Calculated results with some random noise added

With approximate HSE06, we obtain for a complex of Al in place of one Ga atom and Li on the Zn site in InGaZnO4 (P2/m) (an ordered alloy) a binding energy (positive if they attract) (Fermi level at mid-gap) of -0.12 eV.
Calculations on Al on B's site next to Si on B's site in h-BN (P63/mmc) with approximate HSE06 yield a binding energy (positive if they attract) (Fermi level at mid-gap) of 0.51 eV.
Calculations on the P_In-Sn_In complex in zinc-blende InP with approximate HSE06 yield a complex binding energy, P_In(+1) + Sn_In(+1) → P_In–Sn_In(+2) of -0.26 eV.
Calculations on a nearest-neighbor pair of fluorine in place of one oxygen atom and aluminum replacing a silicon atom in α-quartz SiO2 with approximate HSE06 (remark: the host may rearrange around F_O(0)) yield a neutral-state association energy of 6.64 eV.
With approximate HSE06, we obtain for Mn on the Ga sublattice as a nearest neighbour of one Sc atom in place of a host Ga atom in alpha-GaN a binding energy of the pair in charge state 0 of 0.25 eV.
With approximate HSE06, we obtain for Sc substituting for Hf adjacent to the F-on-O substitution in m-HfO2 a binding energy (attraction positive) for F_O(+1) + Sc_Hf(-1) → F_O–Sc_Hf(0) of 0.39 eV.
With approximate HSE06, we obtain for the B_Si-Li_i pair in silicon a binding energy (positive if they attract) (Fermi level at mid-gap) of 0.53 eV.
Calculations on Al on La's site next to N on O's site in hexagonal La2O3 (P-3m1) with approximate HSE06 yield a neutral binding energy of -0.32 eV.
With approximate HSE06, we obtain for the V_Ti defect paired with H at an interstitial site at nearest-neighbour distance in anatase TiO2 a binding energy of the pair in charge state -3 of 1.28 eV.
Calculations on a vacant Cu site adjacent to the Na-on-Cu substitution in cuprite Cu2O with approximate HSE06 yield a binding energy when E_F lies at the conduction band's bottom of 0.59 eV.
With approximate HSE06, we obtain for the nearest-neighbour pair of a single Ga atom replacing Hf and the La_Hf substitutional defect in Hf0.5Zr0.5O2 in hafnia's polar orthorhombic form, with Hf and Zr in alternate (001) planes (remark: the host may rearrange around Ga_Hf–La_Hf(0)) a neutral complex dissociation energy of 1.86 eV.
Calculations on the nearest-neighbour pair of a single Ti atom replacing In and Ga at a site normally held by In in bixbyite In2O3 (Ia-3) with approximate HSE06 yield a binding energy (positive if they attract) (between neutral defects) of 0.27 eV.
Calculations on a vacancy on the N site beside a C atom occupying a N site in 2H-AlN with approximate HSE06 yield an energy gain upon C_N(-1) + v_N(-1) → C_N–v_N(-2) of 0.28 eV.
With approximate HSE06, we obtain for a C_N substitution next to O substituting for N in beta-Si3N4 (remark: C_N–O_N(-2) has rearranged away from the named sites; the host may rearrange around C_N–O_N(-2); the host may rearrange around O_N(-1)) a binding energy (positive if they attract) (C_N(-1) + O_N(-1) → C_N–O_N(-2)) of -0.25 eV.
Calculations on the Ga_Zn-Sn_Zn pair in wurtzite ZnO with approximate HSE06 yield a binding energy (positive if they attract) (between neutral defects) of 0.47 eV.